| Crystal | Functional | Work of separation without relaxation [J/m²] |
|---|---|---|
| monolayer antimonene on Ir(111) | ML-r²SCAN+rVV10 | 1.9 |